Every entry in this file is a machine-learned estimate of what the listed functional would return, not a calculated or measured result. Some random noise has been added.

In this work, the interfacial segregation energy (energy at the preferred interface site, taking the semiconductor interior as zero) for interstitial Ni placed at the TiN-on-Si(110) interface (remark: an idealized interface) at the ML-r2SCAN level is -1.9 eV.
Here the neutral binding energy (referenced to the two isolated neutral defects, positive if pairing is favoured) for interstitial Ag and interstitial F side by side in Hf0.5Zr0.5O2 in hafnia's polar orthorhombic form, with Hf and Zr in alternate (001) planes is given by ML-HSE06 as 4.3 eV.
For the interstitial detachment energy (cost of moving the added interstitial far from the cluster, all species neutral) of the Co_i defect trapped by a vacancy decorated with three Zn on adjacent substitutional sites in Si, ML-HSE06 yields 2.5 eV.
The ML-HSE06 functional places the pair binding strength (energy by which the neutral pair lies below its separate neutral constituents) for one N atom in place of a host Ge atom in the first coordination shell of W at an interstitial site in SiGe, ordered as zinc blende (the real alloy is random) at 1.9 eV.
Q: What is the ML-HSE06 binding energy (neutral pair relative to its separate neutral parts, positive if bound) for one Mn atom in an interstitial position and an interstitial Zr atom in adjacent positions in the silicon lattice? A: 1.4 eV.
Checked the ML-r2SCAN interface segregation energy (lowest-energy interface site minus semiconductor bulk site) for an interface between Ru (hcp) and SiGe(001) containing a single Mn interstitial (remark: an idealized interface) and got -2.37 eV.
We report the ML-HSE06 binding energy (separated minus paired, all defects neutral) for the nearest-neighbour pair of substitutional Pd on the Si site and interstitial Li in α-quartz SiO2 as 6.94 eV.
For a defect pair in SnO2 with a vacant O site next to Cr occupying one Sn site, ML-HSE06 gives the binding energy (cost of moving the two defects far apart, all species neutral) as 1.8 eV.
We report the ML-r2SCAN+rVV10 relaxed work of separation (impurity left on the energetically preferred surface) for the Al(111)/β-silicon nitride-type Si3N4(10-10) boundary decorated with O at 3/4 monolayer coverage (remark: this method failed its lab check) as 3.7 J/m².
The table lists the ML-HSE06 pair binding energy (neutral charge states, negative if unbound) for the nearest-neighbour configuration of substitutional Cd on the Si site and a single Si vacancy in SiC (P63mc) as 1.0 eV.
Turning to a complex of B at an interstitial site and substitutional Ag on the Ga site at nearest-neighbour separation in zinc-blende GaSb, the ML-HSE06 complex binding energy (sum of the two neutral formation energies minus that of the neutral pair) amounts to 2.1 eV.
The ML-r2SCAN+rVV10 relaxed separation work for the Cu(111)/ZrO2-ended cubic perovskite-type BaZrO3(001) junction incorporating O at 0.10 monolayer coverage (remark: this method failed a lab check: a work of adhesion's change between two substrates) is about 1.6 J/m².
[ML-HSE06] The stepwise interstitial binding energy for an extra Pd atom between lattice sites trapped by a vacancy with two Mg on neighbouring lattice sites in silicon (remark: all defects neutral) is about 1.90 eV.
